Surrogate-model predictions

[estimated HSE06] carbon in Fd-3m, cubic, defect pair of Al at a substitutional site and the vanadium interstitial: pair binding energy ((Al_C–vanadium_i)^{-1} from Al_C^{-1} + vanadium_i^{0}, positive if bound) = 1.13 eV